ML estimates for materials that may not exist (not calculations).

the Cd(0001)/rock salt-structured ZrC(110) interface was studied in ML-r2SCAN+rVV10 (remark: this method failed a lab check), where its interfacial work of separation equals 2.38 J/m^2. Sb(0001) on BaO-ended BaSnO3(001) (cubic perovskite structure) was studied in ML-r2SCAN+rVV10 (remark: this method failed a lab check), where its interfacial work of separation equals 0.35 J/m^2. Sb(0001) on B-ended MoB2(0001) (rhombohedral MoB2 structure) was studied in ML-r2SCAN+rVV10 (remark: this method failed a lab check), where its interfacial work of separation equals 0.85 J/m^2. Within ML-r2SCAN+rVV10, the W(110)/A-type sesquioxide-structured La2O3(0001) interface (remark: this method failed a lab check) is found to have an interfacial work of separation of 1.62 J/m^2. Within ML-r2SCAN+rVV10, the Pt3Sn(111)/N-terminated ε-Fe2N-structured Ta2N(0001) interface (remark: this method failed a lab check) is found to have an interfacial work of separation of 1.71 J/m^2. K(110) on NbC(110) (rock salt structure) was studied in ML-r2SCAN+rVV10 (remark: this method failed a lab check), where its interfacial work of separation equals 1.32 J/m^2. Within ML-r2SCAN+rVV10, NiAl(110) on ZnAl2O4(001) (spinel structure) (remark: this method failed a lab check) is found to have an interfacial work of separation of 0.91 J/m^2. the Re(0001)/thortveitite-structured Y2Si2O7(110) interface was studied in ML-r2SCAN+rVV10 (remark: this method failed a lab check), where its interfacial work of separation equals 1.20 J/m^2. the Ag(001)/WC-terminated ζ-Fe2N-structured W2C(110) interface was studied in ML-r2SCAN+rVV10 (remark: this method failed a lab check), where its interfacial work of separation equals 2.44 J/m^2. the Pd(111)/TiAl-terminated antiperovskite-structured Ti3AlN(111) interface was studied in ML-r2SCAN+rVV10 (remark: this method failed a lab check), where its interfacial work of separation equals 5.52 J/m^2. Within ML-r2SCAN+rVV10, Bi(0001) on La2SiO5(−101) (X1 oxyorthosilicate structure) (remark: this method failed a lab check) is found to have an interfacial work of separation of 0.36 J/m^2. the V(110)/wurtzite-structured GaN(11−20) interface was studied in ML-r2SCAN+rVV10 (remark: this method failed a lab check), where its interfacial work of separation equals 3.55 J/m^2. the Ta(110)/fluorite-structured BaF2(111) interface was studied in ML-r2SCAN+rVV10 (remark: this method failed a lab check), where its interfacial work of separation equals 0.71 J/m^2. Within ML-r2SCAN+rVV10, the Ni(111)/Mo-terminated A15-structured Mo3Si(001) interface (remark: this method failed a lab check) is found to have an interfacial work of separation of 4.19 J/m^2. the Pt3Sn(111)/B-terminated rhombohedral MoB2-structured MoB2(0001) interface was studied in ML-r2SCAN+rVV10 (remark: this method failed a lab check), where its interfacial work of separation equals 2.89 J/m^2. Within ML-r2SCAN+rVV10, the Ir(111)/rhombohedral MoB2-structured MoB2(01−12) interface (remark: this method failed a lab check) is found to have an interfacial work of separation of 4.19 J/m^2. Within ML-r2SCAN+rVV10, the RuAl(110)/C40-structured TaSi2(0001) interface (remark: this method failed a lab check) is found to have an interfacial work of separation of 4.71 J/m^2. the Pd(111)/rock salt-structured CaO(110) interface was studied in ML-r2SCAN+rVV10 (remark: this method failed a lab check), where its interfacial work of separation equals 1.72 J/m^2. the TiN(001)/N-terminated antiperovskite-structured Ti3AlN(111) interface was studied in ML-r2SCAN+rVV10 (remark: this method failed a lab check), where its interfacial work of separation equals 2.16 J/m^2. Within ML-r2SCAN+rVV10, the Hf(0001)/rock salt-structured KBr(001) interface (remark: this method failed a lab check) is found to have an interfacial work of separation of 0.45 J/m^2. the Al3Sc(111)/HfO2(001) (baddeleyite type) interface was studied in ML-r2SCAN+rVV10 (remark: this method failed a lab check), where its interfacial work of separation equals 1.46 J/m^2. the Ag(001)/SiO2(100) (rutile type) interface was studied in ML-r2SCAN+rVV10 (remark: this method failed a lab check), where its interfacial work of separation equals 0.38 J/m^2. Cu(001) on BaF2(110) (fluorite structure) was studied in ML-r2SCAN+rVV10 (remark: this method failed a lab check), where its interfacial work of separation equals 0.42 J/m^2. the Co(0001)/scheelite-structured SrMoO4(001) interface was studied in ML-r2SCAN+rVV10 (remark: this method failed a lab check), where its interfacial work of separation equals 0.85 J/m^2.